Formula & Space group & Functional & Result \\
\hline
Ba$_2$Pd$_4$InGe$_3$ & P$\bar{4}$m2 & ML-r²SCAN & stiffness coefficient c$_{66}$ 14.2 GPa \\
(011)-oriented CoSbTe$_3$ surface & Pnma & ML-r²SCAN+rVV10 & predicted E$_{gap}$ at the surface 0.08 eV \\